Every entry in this file is a machine-learned estimate of what the listed functional would return, not a calculated or measured result. Some random noise has been added.

For a layer of NiAl(110) on a substrate of C40-type VSi2(11-21) with H at an areal density of 3.8 nm^-2 sandwiched between them (remark: this method has passed no lab check, and failed one on pairs that react), the film-substrate work of separation (including relaxation, with the impurity remaining on the surface where it is more stable) at the ML-estimated r2SCAN+rVV10 level of theory is 2.24 J/m².
The predicted defect-pair binding energy for a pair of adjacent defects in α-Al2O3 comprising Ba occupying one Al site and an interstitial Ta atom (remark: all defects neutral), using ML-estimated HSE06, is 6.85 eV.
[ML-estimated HSE06] The interstitial trapping energy for the defect in Ge (Fd-3m) made by adding one Mo atom in an interstitial position to a vacancy with three N on neighbouring lattice sites (remark: all defects neutral) is 3.4 eV.
The entry for Ti at an interstitial site trapped by a vacancy whose nearest neighbours include one Bi in Si (remark: all defects neutral) records the ML-estimated HSE06 binding energy of the added interstitial as about 2.4 eV.
The ML-estimated r2SCAN+rVV10 interfacial work of separation (both surfaces relaxed, impurity retained by the one that binds it more strongly) for the Pd(001)/polar orthorhombic hafnia-type ZrO2(110) interface after the addition of O at a coverage of 0.56 ML (remark: this method failed a lab check: a work of adhesion's change between two substrates) is about 1.51 J/m².
The pair stabilization energy (energy saved by combining two neutral defects into a neutral complex) that ML-estimated HSE06 assigns to the nearest-neighbour pair of one Ga atom in place of a host Si atom and W at a site normally held by Ge in SiGe, ordered as zinc blende (the real alloy is random) is about 0.26 eV.
Using ML-estimated r2SCAN, we find that the segregation energy per dopant atom for a single Cr interstitial placed at the Cu3Se2 (relaxed from COD 9009856)-on-Si(001) interface (remark: an idealized interface) is -0.7 eV.
Density functional theory with ML-estimated r2SCAN puts the dopant segregation energy (positive if the dopant prefers the semiconductor interior to every interface site) for Cu at an interstitial site at the Nb3Ge/Si(001) interface (remark: an idealized interface) at -1.95 eV.
We report the ML-estimated HSE06 pair dissociation energy (energy needed to split the neutral pair into isolated neutral defects) for Hf on the Si sublattice paired with Li occupying one Ge site at nearest-neighbour distance in SiGe, ordered as zinc blende (the real alloy is random) as about 2.81 eV.
Here the segregation energy (negative when the best interface site is more stable than a site inside the semiconductor) for Se on the Si sublattice at the Si(111) face beneath a layer of Sn (remark: an idealized interface) is given by ML-estimated r2SCAN as about -1.9 eV.
The ML-estimated r2SCAN value of the work of separation for the Ga(010)-on-fluorite-type NiSi2(110) interface carrying B at a dose of 7.8e14 cm^-2 (remark: not checked against measurements) is about 1.22 J/m2.
The pair binding strength (energy by which the neutral pair lies below its separate neutral constituents) that ML-estimated HSE06 assigns to a substitutional N atom and substitutional Re on the Si site side by side in silicon is 2.2 eV.
Within ML-estimated r2SCAN, the interfacial work of separation (both surfaces relaxed, impurity retained by the one that binds it more strongly) for Cu(111)/fluorite-type SrF2(110) with Cl impurities at 1.2e15 cm⁻² between film and substrate (remark: not checked against measurements) comes to 0.32 J/m².
